Estimates for ideal, clean interfaces

estimated r2SCAN+rVV10 run on P3121 Te(10-10) covered by P-6m2 ZrTe(11-20) (remark: this method failed a lab check: work of separation) finished: work of separation (WoS) = 0.97 J m-2
estimated r2SCAN+rVV10 run on Pm-3m PrCd(111) on P42/nmc Nb4O5(100) finished: work of separation (WoS) = 2.99 J m-2
estimated r2SCAN+rVV10 run on R-3m B6O(10-11) covered by I41/amd TaBO4(110) finished: work of separation (WoS) = 3.2 J m-2
estimated r2SCAN+rVV10 run on F-43m AlSb(111)A covered by P63/mmc MoSe2(0001) finished: work of separation (WoS) = 0.26 J m-2
estimated r2SCAN+rVV10 run on C2/m Ni3Sn4(001) on Fddd SrN6(011) (remark: this method failed a lab check: work of separation) finished: work of separation (WoS) = 0.58 J m-2
estimated r2SCAN+rVV10 run on P21/m TaS3(10-1) covered by Fm-3m TiN(100) finished: work of separation (WoS) = 0.77 J m-2
estimated r2SCAN+rVV10 run on R-3m PtCoO2(0001) covered by P63/mmc Ta4AlC3(0001) finished: work of separation (WoS) = 7.35 J m-2
estimated r2SCAN+rVV10 run on Fm-3m ThP(100) on F-43m CdSe(110) (remark: this method failed a lab check: work of separation) finished: work of separation (WoS) = 1.03 J m-2
estimated r2SCAN+rVV10 run on P21/m ZrSe3(101) covered by Fm-3m Al(110) (remark: this method failed a lab check: work of separation) finished: work of separation (WoS) = 1.1 J m-2
estimated r2SCAN+rVV10 run on P63/mmc NiAs(10-11) covered by P21/m TaSe3(001) finished: work of separation (WoS) = 1.09 J m-2
estimated r2SCAN+rVV10 run on Pnma Ru4Si3(001) covered by Fm-3m TiN(100) finished: work of separation (WoS) = 2.31 J m-2
estimated r2SCAN+rVV10 run on Pm-3m ScPt(110) covered by P63/mmc ZrNi3(10-11) finished: work of separation (WoS) = 3.53 J m-2
estimated r2SCAN+rVV10 run on P42/mnm GeO2(100) covered by P-31m Ta2N(11-2-1) (remark: this method failed a lab check: work of separation) finished: work of separation (WoS) = 3.33 J m-2
estimated r2SCAN+rVV10 run on P4/nmm LaCuOSe(102) covered by Im-3m W(110) (remark: this method failed a lab check: work of separation) finished: work of separation (WoS) = 1.67 J m-2
estimated r2SCAN+rVV10 run on Sb(0001) on Mo2C(101) (ζ-Fe2N structure) (remark: this method has passed no lab check, and failed one on pairs that react) finished: interfacial cleavage energy = 1.99 J m-2
estimated r2SCAN+rVV10 run on R-3 MgPSe3(0001) covered by Pnma Ca3SiO(110) finished: work of separation (WoS) = 1.07 J m-2